Estimated by a model fitted to DFT

Task: estimate the ML-predicted HSE06 result for the Lu interstitial [+3] in bixbyite Y2O3.
Answer: migration energy 1.91 eV

Q: What does ML-HSE06 give for interstitial Fe atoms in charge state 0 in rhombohedral LiTaO3?
A: The migration barrier is 0.87 eV.

Task: estimate the ML-predicted r2SCAN result for the 0 state of interstitially diffusing Te in zinc-blende BAs.
Answer: activation energy for migration 1.84 eV

Q: What does ML-r2SCAN give for Ta substituting Ti and migrating via a Ti vacancy in TiC (Fm-3m) (rock-salt)?
A: The activation energy for migration is 5.67 eV.

Task: estimate the ML-estimated r2SCAN result for Nb(i) carrying total charge +5 in bixbyite In2O3.
Answer: long-range migration barrier 1.62 eV

Q: What does ML-estimated r2SCAN give for the -1 state of interstitial Ga in C (Fd-3m) (diamond-cubic)?
A: The rate-limiting migration barrier is 4.39 eV.

Q: What does ML-HSE06 give for diffusing Au interstitials, q = -1 in YOF (rhombohedral)?
A: The migration energy is 1.46 eV.

Task: estimate the ML-r2SCAN result for the -2 state of Se_Si with a neighbouring V_Si in Si (diamond-cubic).
Answer: kinetic barrier to long-range diffusion 1.77 eV